Estimates for ideal, clean interfaces

formula, functional, ideal work of separation [J/m^2]
Im-3m Cr(110) on I4/mmm Gd2BiO2(101), ML-r2SCAN+rVV10, 2.39
TaB2(10-11) (P6/mmm)/Ra(110) (Im-3m), ML-r2SCAN+rVV10, 1.64